Properties predicted by machine learning for possibly hypothetical materials.

Crystal	Method	Remark	Effective work function [eV]
Tl–a-Al$_2$O$_3$ interface, interfacial oxygen 2 nm⁻²	ML-DFT-r2SCAN	a learned potential made the glass; this method failed a lab check	4.45